Estimated by a model fitted to DFT

Formula, Theory, Remark, Work of separation [J/m²]
β-WP2(021)/cubic Laves phase PrPt2(100) stack, ML-predicted r²SCAN+rVV10, -, 3.16
half-Heusler LiZnN(110)/cubic MgSe(100) stack, ML-predicted r²SCAN+rVV10, -, 0.77
cubic LaH2(111)/orthorhombic W2C(101) stack, ML-predicted r²SCAN+rVV10, -, 2.81
NiAl(110) on LaPO4(010) (monazite structure), ML-predicted r²SCAN+rVV10, this method failed a lab check: a work of adhesion's change between two substrates, 0.51
orthorhombic FeSe2(010)/trirutile Bi2MgO6(110) stack, ML-predicted r²SCAN+rVV10, -, 1.29
Pm-3n Mo3Ge(110) on P4/mbm KAlF4(001), ML-predicted r²SCAN+rVV10, this method failed a lab check: work of separation, 0.31
trigonal Cs2PtC2(10-10)/cubic RbAu(110) stack, ML-predicted r²SCAN+rVV10, -, 0.34
interface between Ta(110) and BaO(001) (rock salt structure), ML-predicted r²SCAN+rVV10, this method failed a lab check: a work of adhesion's change between two substrates, 1.5